We used a machine-learned model to estimate what the named method would give for every value below; these are not calculations or measurements. Some random noise has been added.

This section concerns a pair made of an interstitial Nb atom and a La-on-In substitution in InGaZnO4 (P2/m, #10, compositionally ordered alloy), whose binding energy (neutral defects, positive = bound) in surrogate HSE06 hybrid DFT is about 0.56 eV.
The short answer is that the surrogate HSE06 hybrid DFT pairing energy (positive means attraction) for neutral defects for the complex formed by a Li atom occupying a La lattice site and a La vacancy in hexagonal La2O3 (No. 164) is -1.2 eV.
The short answer is that the surrogate HSE06 hybrid DFT binding energy of the complex (neutral pair from neutral constituents, isolated defects minus complex) for the O–La complex (O_i–La_Cu) in cuprite (Cu2O) is 2.3 eV.
In the surrogate HSE06 hybrid DFT description of a nearest-neighbor Bi_N–Si_N pair in BN (F-43m), the pair binding energy for neutral pair from neutral constituents (isolated defects minus complex) is 1.67 eV.
As for an interstitial Ru atom next to P replacing As (Ru_i–P_As) in zinc blende aluminum arsenide, the pairing energy (positive = bound) for neutral pair from neutral constituents with surrogate HSE06 hybrid DFT comes out at 0.1 eV.
